Machine-learning estimates for possibly hypothetical materials.

Y9V9SnGeN9 (space group I-4m2) by ML-r²SCAN => normalized volume derivative of the magnetic moment, (V/M)(dM/dV) 3.0
Sr<sub>2</sub>MnHfO<sub>6</sub> (space group P4/mmm) by ML-r²SCAN+U => normalized volume derivative of the magnetic moment, (V/M)(dM/dV) 0.5
YCu<sub>6</sub>O<sub>8</sub>Cl (space group Fm-3m) by ML-r²SCAN => normalized volume derivative of the magnetic moment, (V/M)(dM/dV) 0.4
Sc<sub>5</sub>Cu<sub>4</sub>Ga (space group P4/mmm) by ML-r²SCAN => normalized volume derivative of the magnetic moment, (V/M)(dM/dV) 0.3
CeAuSn (space group P6<sub>3</sub>/mmc) by ML-r²SCAN => normalized volume derivative of the magnetic moment, (V/M)(dM/dV) 0.0
Sc<sub>2</sub>Zn<sub>2</sub>CuPt<sub>3</sub> (space group P2<sub>1</sub>/c) by ML-r²SCAN => normalized volume derivative of the magnetic moment, (V/M)(dM/dV) 1.5
Cr<sub>2</sub>NiP<sub>2</sub>PbS<sub>10</sub> (space group P1) by ML-r²SCAN+rVV10 => normalized volume derivative of the magnetic moment, (V/M)(dM/dV) 0.2
Ce<sub>8</sub>Zr<sub>4</sub>Mn<sub>9</sub>Fe<sub>3</sub> (space group P2/m) by ML-r²SCAN => normalized volume derivative of the magnetic moment, (V/M)(dM/dV) 1.1
NiSi(BO<sub>3</sub>)<sub>2</sub> (space group R-3) by ML-r²SCAN+U => normalized volume derivative of the magnetic moment, (V/M)(dM/dV) 0.0
La2PtNiSn4 (space group Amm2) by ML-r²SCAN => normalized volume derivative of the magnetic moment, (V/M)(dM/dV) 2.3
MnPd<sub>5</sub> (space group Cmmm) by ML-r²SCAN => normalized volume derivative of the magnetic moment, (V/M)(dM/dV) 0.2
CaCo4B4 (space group P42/n) by ML-r²SCAN => normalized volume derivative of the magnetic moment, (V/M)(dM/dV) 3.7
BaFe<sub>3</sub>Mn<sub>2</sub>O<sub>8</sub>(OH)<sub>2</sub> (space group R-3m) by ML-r²SCAN+U => normalized volume derivative of the magnetic moment, (V/M)(dM/dV) 0.2
Tb<sub>6</sub>Co<sub>2</sub>Al (space group Immm) by ML-r²SCAN (remark: 4f moments left out) => normalized volume derivative of the magnetic moment, (V/M)(dM/dV) 5.5
KMo<sub>4</sub>O<sub>8</sub> (space group I4/m) by ML-r²SCAN+U => normalized volume derivative of the magnetic moment, (V/M)(dM/dV) 0.3
CuNiCoFeO<sub>4</sub> (space group P1) by ML-r²SCAN+U+rVV10 => normalized volume derivative of the magnetic moment, (V/M)(dM/dV) 0.2
Fe<sub>3</sub>Ni<sub>2</sub>IrPt<sub>3</sub> (space group P4mm) by ML-r²SCAN => normalized volume derivative of the magnetic moment, (V/M)(dM/dV) 0.5
Sr2InCu2RuO8 (space group P3m1) by ML-r²SCAN => normalized volume derivative of the magnetic moment, (V/M)(dM/dV) 0.3
Co<sub>7</sub>Ge<sub>3</sub> (space group C2/m) by ML-r²SCAN => normalized volume derivative of the magnetic moment, (V/M)(dM/dV) 1.0
BaV<sub>3</sub>Te<sub>4</sub> (space group Fmmm) by ML-r²SCAN => normalized volume derivative of the magnetic moment, (V/M)(dM/dV) 0.5
Y<sub>4</sub>Ti<sub>9</sub>Cu<sub>4</sub>Au (space group P4/mmm) by ML-r²SCAN => normalized volume derivative of the magnetic moment, (V/M)(dM/dV) 2.3
Li<sub>2</sub>CaZnIrO<sub>6</sub> (space group P2/c) by ML-r²SCAN => normalized volume derivative of the magnetic moment, (V/M)(dM/dV) 0.1
Ti<sub>6</sub>Zn<sub>5</sub>Ga<sub>6</sub>Mo (space group Cmce) by ML-r²SCAN => normalized volume derivative of the magnetic moment, (V/M)(dM/dV) 4.8
Ba<sub>12</sub>MgInB<sub>12</sub>Ir<sub>12</sub> (space group P-42m) by ML-r²SCAN+rVV10 => normalized volume derivative of the magnetic moment, (V/M)(dM/dV) 0.0